crystal	space group	method	shear modulus [GPa]
Na$_2$ZnSnO$_4$	Pc	ML-r2SCAN+rVV10	23
C$_{12}$H$_{12}$O$_4$	P$\bar{4}$2m	ML-r2SCAN+rVV10	7
C$_2$H$_7$O$_8$AsSr	P2$_1$/c	ML-r2SCAN+rVV10	18
La$_4$Mg$_4$Zn$_8$PdAu$_3$	P3	ML-r2SCAN meta-GGA	21
SrZr$_4$AlFe$_4$	I4mm	ML-r2SCAN meta-GGA	35
Tl2ZnNiF6	P4/mmm	ML-r2SCAN+U	36
ordered In$_7$Si$_{1.5}$Sn$_{0.5}$	P$\bar{4}$2m	ML-r2SCAN meta-GGA	11
Ca$_3$Hf$_{14}$PoN$_{20}$	P$\bar{4}$m2	ML-DFT (PBEsol)	99
Pt$_2$TiAl	Fm$\bar{3}$m	ML-r2SCAN meta-GGA	26
LiTi16Sb5C14O9	P1	ML-r2SCAN meta-GGA	50
Ba$_2$Mn$_4$NiB$_7$	I4/mmm	ML-DFT (PBEsol)	64
RbAgDy$_2$O$_4$	P6$_3$/mmc	ML-r2SCAN meta-GGA	37